Surrogate-model predictions

Q: What does surrogate r2SCAN+rVV10 give for Amm2 KNbO3(100) on a Pm-3m PbTiO3(100) substrate?
A: The work of separation is 1.1 J/m².

Q: What does surrogate r2SCAN+rVV10 give for P63/mmc Hf2S(0001) on an Ibam SiSe2(110) substrate (remark: this method failed a lab check: work of separation)?
A: The work of separation is 2.1 J/m².

Task: estimate the surrogate r2SCAN+rVV10 result for F-43m LiZnP(110) on a Pm-3m Ca3SnO(110) substrate.
Answer: work of separation 1 J/m²

Q: What does surrogate r2SCAN+rVV10 give for P4/nmm CuMnAs(100) on Fm-3m KCl(110) (remark: this method failed a lab check: work of separation)?
A: The work of separation is 0.5 J/m².